Within ML-r²SCAN+rVV10, HoKI$_{3}$Br (Pc, #7) is found to have a bulk modulus of 13.1 GPa.
amorphous Hf$_{0.75}$Y$_{0.2}$Al$_{0.05}$O$_{x}$N$_{y}$ (N/(N+O) = 0.24) was studied in ML-r²SCAN with HSE06's shift (remark: a learned potential made the glass; this method failed a lab check), where its estimated Tauc gap equals 3.84 eV.
Within ML-DFT-r2SCAN, Ba$_{2}$Sr$_{8}$Mg (C2/m, #12) is found to have a bulk modulus of 11.1 GPa.
Ni$_{62}$Ta$_{9}$Ti$_{23}$Zr$_{6}$ glass was studied in ML-DFT-r2SCAN (remark: a learned potential made the glass), where its density equals 8.71 g/cm³.
Within ML-r²SCAN+rVV10 with HSE06 band edges, a P6$_{3}$/m Ba$_{4}$Ta$_{2}$O$_{9}$(0001)/Immm CsS(010) junction is found to have a valence offset (film less substrate) of -1.56 eV.
A (10$\bar{1}$4)-oriented surface of Lu$_{6}$Al$_{2}$Zn$_{7}$As$_{2}$O$_{22}$ (R32, #155) (from the bulk band edges) was studied in ML-DFT-HSE06, where its ionization potential equals 5.94 eV.
Within ML-DFT-r2SCAN, RbGd$_{2}$CuS$_{4}$ (Cmcm, #63) is found to have a bulk modulus of 57 GPa.
A (331)-oriented surface of carbon (C) (Fd$\bar{3}$m, #227) (from the bulk band edges) was studied in ML-DFT-r2SCAN, where its ionization potential equals 6.25 eV.
A (10$\bar{1}$0)-oriented surface of PtTa$_{11}$C$_{12}$ (R32, #155) was studied in ML-DFT-r2SCAN, where its surface energy equals 2.21 J/m2.
Within ML-r²SCAN+U, Mn2Co4Sn4F19 (P21) is found to have a bulk modulus of 35.5 GPa.
Within ML-r²SCAN+rVV10 with HSE06 band edges, Fd$\bar{3}$m TiW(111) [bcc (111)] deposited on Fm$\bar{3}$m SrO(100) (remark: this method failed a lab check) is found to have an electron barrier of 0.58 eV.
Within ML-r²SCAN, quasi-harmonic to first order, Pd8Sn2P (C2/m) is found to have a mean linear thermal expansion at 300 K by r2SCAN of 14.1 10⁻⁶/K.